Values estimated by a neural network (not simulated directly)

| crystal | method | remark | interface separation energy [J m⁻²] |
|---|---|---|---|
| dimolybdenum boride (001) with a tantalum nitride (10$\bar{1}$1) [P$\bar{6}$m2] overlayer | ML-r2SCAN+rVV10 | this method failed a lab check | 5.44 |